Surrogate-model predictions

TaSi$_{2}$(11$\bar{2}$1) covered by Re(0001) by surrogate r²SCAN+rVV10 (remark: this method has passed no lab check, and failed one on pairs that react) => interfacial cleavage energy 4.8 J m-2
Fm-3m K2O(110) on I-42d ZnGeP2(110) by surrogate r²SCAN+rVV10 => work of separation (WoS) 1.2 J m-2
hexagonal Pr(0001) grown on cubic SrSe(100) by surrogate r²SCAN+rVV10 (remark: this method failed a lab check: work of separation) => work of separation (WoS) 0.8 J m-2
TaN(10$\bar{1}$1) (P$\bar{6}$2m) grown on tetragonal TiGa$_{3}$(112) by surrogate r²SCAN+rVV10 => work of separation (WoS) 2.9 J m-2
YVO$_{4}$(100) covered by Pd(111) by surrogate r²SCAN+rVV10 (remark: this method failed a lab check: a work of adhesion's change between two substrates) => interfacial cleavage energy 0.9 J m-2
cubic VIr$_{3}$(110) grown on cubic Nb$_{3}$Te(110) by surrogate r²SCAN+rVV10 => work of separation (WoS) 6.2 J m-2
cubic Nb$_{3}$Sn(100) grown on tetragonal Ca$_{4}$Bi$_{2}$O(001) by surrogate r²SCAN+rVV10 (remark: this method failed a lab check: work of separation) => work of separation (WoS) 1.3 J m-2
P63/mcm Ta5N6(0001) on P6/mmm TaB2(0001) by surrogate r²SCAN+rVV10 => work of separation (WoS) 3.5 J m-2
MoN(10$\bar{1}$1) covered by K(110) by surrogate r²SCAN+rVV10 (remark: this method has passed no lab check, and failed one on pairs that react) => interfacial cleavage energy 1.1 J m-2
R-3m B6O(10-11) on I-42d CaGeN2(101) by surrogate r²SCAN+rVV10 => work of separation (WoS) 2.6 J m-2
P21/c Pb2O3(10-1) on Fm-3m KH(100) by surrogate r²SCAN+rVV10 => work of separation (WoS) 0.7 J m-2
orthorhombic ZrGe(001) grown on InSe(0001) (P$\bar{6}$m2) by surrogate r²SCAN+rVV10 (remark: this method failed a lab check: work of separation) => work of separation (WoS) 0.7 J m-2
Pm-3m NbRh3(110) on Pbcn W2C(010) by surrogate r²SCAN+rVV10 => work of separation (WoS) 5.1 J m-2
cubic CoSi$_{2}$(110) grown on trigonal Ni$_{2}$In$_{3}$(0001) by surrogate r²SCAN+rVV10 => work of separation (WoS) 2.2 J m-2
Cmcm SrSn(010) on Pnma Ni2Si(101) by surrogate r²SCAN+rVV10 => work of separation (WoS) 1.6 J m-2
P63/mcm Zr5Al3C(0001) on Fm-3m AcH2(111) by surrogate r²SCAN+rVV10 => work of separation (WoS) 1.8 J m-2
cubic MgAg(100) grown on hexagonal Ru(10$\bar{1}$0) by surrogate r²SCAN+rVV10 => work of separation (WoS) 3.2 J m-2
hexagonal Zr(10$\bar{1}$1) grown on tetragonal YSi$_{2}$(103) by surrogate r²SCAN+rVV10 => work of separation (WoS) 3.1 J m-2
hexagonal YCu$_{5}$(0001) grown on cubic ScPd$_{3}$(111) by surrogate r²SCAN+rVV10 => work of separation (WoS) 3.7 J m-2
tetragonal Zr$_{2}$Si(101) grown on cubic NbO(100) by surrogate r²SCAN+rVV10 => work of separation (WoS) 3.1 J m-2
Nb$_{2}$C(0001) covered by Hf(0001) by surrogate r²SCAN+rVV10 (remark: this method has passed no lab check, and failed one on pairs that react) => interfacial cleavage energy 4.6 J m-2
VSi$_{2}$(0001) covered by CuAu(101) by surrogate r²SCAN+rVV10 (remark: this method has passed no lab check, and failed one on pairs that react) => interfacial cleavage energy 2.9 J m-2
monoclinic Pt$_{3}$Si(11$\bar{1}$) grown on orthorhombic Mg$_{2}$PN$_{3}$(100) by surrogate r²SCAN+rVV10 (remark: this method failed a lab check: work of separation) => work of separation (WoS) 1.6 J m-2
cubic InAs(100) grown on cubic GaN(100) by surrogate r²SCAN+rVV10 => work of separation (WoS) 2.8 J m-2